Task: estimate the ML-r²SCAN result for ScNi2 on a 6H-SiC(0001) substrate.
Answer: energy per unit interface area 1.11 J m⁻²

Task: estimate the ML-r²SCAN result for C7H9NO6S (P-1).
Answer: incompressibility 17.4 GPa